Estimates for ideal, clean interfaces

- Y2BiO2 (101) (I4/mmm)/Ge (111) (Fd-3m): surrogate r2SCAN+rVV10 (remark: this method failed a lab check: work of separation) work of separation W_sep 1.36 J m-2
- I41/amd TbVO4(100) on R3m InSe(0001): surrogate r2SCAN+rVV10 work of separation W_sep 0.28 J m-2
- Pm-3m VTc(100) on R-3m RbSmO2(10-14): surrogate r2SCAN+rVV10 (remark: this method failed a lab check: work of separation) work of separation W_sep 1.48 J m-2
- Sb (01-15) (R-3m)/BaSnF6 (11-20) (R-3): surrogate r2SCAN+rVV10 (remark: this method failed a lab check: work of separation) work of separation W_sep 0.25 J m-2
- I4/mmm SrGa4(101) on Fd-3m TiW(100) [bcc (100)]: surrogate r2SCAN+rVV10 work of separation W_sep 3.28 J m-2
- I41md NbAs(001) on P63/mmc Lu(0001): surrogate r2SCAN+rVV10 work of separation W_sep 4.02 J m-2
- NbN (10-10) (P-6m2)/LaCuOSe (102) (P4/nmm): surrogate r2SCAN+rVV10 (remark: this method failed a lab check: work of separation) work of separation W_sep 1.11 J m-2
- ZrTe3 (001) (P2_1/m)/ThIr5 (11-21) (P6/mmm): surrogate r2SCAN+rVV10 work of separation W_sep 2.18 J m-2
- CrB4 (101) (Pnnm)/Ti (10-11) (P6_3/mmc): surrogate r2SCAN+rVV10 work of separation W_sep 5.26 J m-2
- TiB (001) (Pnma)/ScNi2 (100) (Fd-3m): surrogate r2SCAN+rVV10 work of separation W_sep 4.12 J m-2
- Pm-3m HoTl(100) on P4/mmm CuAu(001): surrogate r2SCAN+rVV10 work of separation W_sep 3.54 J m-2
- Nb3Si (110) (P4_2/n)/ThRh3 (111) (Pm-3m): surrogate r2SCAN+rVV10 work of separation W_sep 4.47 J m-2
- ZrTe (10-10) (P-6m2)/MoN (10-10) (P6_3mc): surrogate r2SCAN+rVV10 work of separation W_sep 0.77 J m-2
- WS2 (0001) (P6_3/mmc)/Al4C3 (0001) (R-3m): surrogate r2SCAN+rVV10 work of separation W_sep 0.4 J m-2
- Fd-3m NdPt2(110) on Cmcm YGe(010): surrogate r2SCAN+rVV10 work of separation W_sep 2.91 J m-2
- NdSe (100) (Fm-3m)/Ta2N (11-2-1) (P-31m): surrogate r2SCAN+rVV10 work of separation W_sep 1.93 J m-2
- Nb2Se3 (10-1) (P2_1/m)/Sr2Nb2O7 (010) (Cmc2_1): surrogate r2SCAN+rVV10 (remark: this method failed a lab check: work of separation) work of separation W_sep 0.35 J m-2
- Pm-3m LaSn3(110) on Pm-3m CuAu3(110): surrogate r2SCAN+rVV10 work of separation W_sep 2.49 J m-2
- Na3OCl (110) (Pm-3m)/BaZnOS (110) (Cmcm): surrogate r2SCAN+rVV10 work of separation W_sep 1.18 J m-2
- Ru (10-10) (P6_3/mmc)/Ta4AlC3 (0001) (P6_3/mmc): surrogate r2SCAN+rVV10 work of separation W_sep 6.08 J m-2
- TaNi2 (001) (I4/mmm)/Ti5Si3 (0001) (P6_3/mcm): surrogate r2SCAN+rVV10 work of separation W_sep 4.07 J m-2
- Pt3Si (10-1) (C2/m)/YMg (100) (Pm-3m): surrogate r2SCAN+rVV10 work of separation W_sep 4.26 J m-2
- ScB2 (10-11) (P6/mmm)/SrHg (100) (Pm-3m): surrogate r2SCAN+rVV10 work of separation W_sep 1.68 J m-2
- P213 FeSi(110) on F-43m YNiSb(110): surrogate r2SCAN+rVV10 work of separation W_sep 3.05 J m-2